Within ML-r2SCAN+rVV10 with HSE06 band edges, a substitutional nickel impurity at the platinum site (NiPt) in cubic dipotassium hexachloroplatinate [Fm3̄m, no. 225] (defect formation energy minimized over growth conditions) (remark: further charges may be stable) is found to have a formation energy with Fermi level in mid gap of 1.9 eV.
Within ML-r2SCAN with HSE06 band edges, a calcium self-interstitial (Caᵢ) in cubic calcium monotelluride [Fm3̄m, no. 225] (defect formation energy minimized over growth conditions) (remark: further charges may be stable) is found to have a formation energy with Fermi level in mid gap of 1.8 eV.